{"compound": "amorphous Si75B18Ge7 oxynitride with 31% N", "method": "ML-r²SCAN with HSE06's shift", "remark": "a learned potential made the glass; this method failed a lab check", "predicted Tauc gap [eV]": 5.05}
{"compound": "a-Ge0.98Al0.02OxNy (N/(N+O) = 0.33)", "method": "ML-r²SCAN with HSE06's shift", "remark": "a learned potential made the glass; this method failed a lab check", "predicted Tauc gap [eV]": 3.50}
{"compound": "amorphous B47Ta34Zr11Al8 oxide", "method": "ML-r²SCAN with HSE06's shift", "remark": "a learned potential made the glass; this method failed a lab check", "predicted Tauc gap [eV]": 5.05}
{"compound": "amorphous S14Se86", "method": "ML-r²SCAN with HSE06's shift", "remark": "a learned potential made the glass; this method failed a lab check", "predicted Tauc gap [eV]": 1.54}
{"compound": "a-Sb35Se59Y6", "method": "ML-r²SCAN with HSE06's shift", "remark": "a learned potential made the glass; this method failed a lab check", "predicted Tauc gap [eV]": 1.35}
{"compound": "a-Si0.68Sn0.25Zr0.07O2", "method": "ML-r²SCAN with HSE06's shift", "remark": "a learned potential made the glass; this method failed a lab check", "predicted Tauc gap [eV]": 4.65}
{"compound": "a-As43Ge12Sb22Ta23", "method": "ML-r²SCAN with HSE06's shift", "remark": "a learned potential made the glass; this method failed a lab check", "predicted Tauc gap [eV]": 1.31}
{"compound": "a-P4Se96", "method": "ML-r²SCAN with HSE06's shift", "remark": "a learned potential made the glass; this method failed a lab check", "predicted Tauc gap [eV]": 1.48}
{"compound": "amorphous Ga19Ge5Se76", "method": "ML-r²SCAN with HSE06's shift", "remark": "a learned potential made the glass; this method failed a lab check", "predicted Tauc gap [eV]": 1.41}
{"compound": "amorphous S55Bi45 oxide", "method": "ML-r²SCAN with HSE06's shift", "remark": "a learned potential made the glass; this method failed a lab check", "predicted Tauc gap [eV]": 4.53}
{"compound": "a-P9Te91", "method": "ML-r²SCAN with HSE06's shift", "remark": "a learned potential made the glass; this method failed a lab check", "predicted Tauc gap [eV]": 0.46}
{"compound": "a-Se0.6Si0.4", "method": "ML-r²SCAN with HSE06's shift", "remark": "a learned potential made the glass; this method failed a lab check", "predicted Tauc gap [eV]": 2.43}
{"compound": "a-Si0.65Ta0.2B0.15OxNy (N/(N+O) = 0.33)", "method": "ML-r²SCAN with HSE06's shift", "remark": "a learned potential made the glass; this method failed a lab check", "predicted Tauc gap [eV]": 3.92}
{"compound": "a-Ta0.73Ge0.27O2.365", "method": "ML-r²SCAN with HSE06's shift", "remark": "a learned potential made the glass; this method failed a lab check", "predicted Tauc gap [eV]": 4.85}
{"compound": "amorphous As38La30Ta32 alloy", "method": "ML-r²SCAN with HSE06's shift", "remark": "a learned potential made the glass; this method failed a lab check", "predicted Tauc gap [eV]": 2.51}
{"compound": "a-As62Ge9Se29", "method": "ML-r²SCAN with HSE06's shift", "remark": "a learned potential made the glass; this method failed a lab check", "predicted Tauc gap [eV]": 1.10}